Machine-learning estimates, not calculations

compound	system	theory	defect-pair binding energy for B_Si(-1) + Mg_Si(+1) → B_Si–Mg_Si(0) [eV]
4H-SiC	B on the Si sublattice in the first coordination shell of a single Mg atom replacing Si	ML-predicted HSE06	0.87